Predictions of a model fitted to DFT for real and hypothetical materials

1. Sr8BiIn15O32 in R-3m: ML-r2SCANh estimated bandgap 2.57 eV
2. PdIr<sub>2</sub>Y<sub>3</sub>(041) surface in Cmmm, orthorhombic: ML-DFT-r2SCAN surface energy σ 1.40 J/m²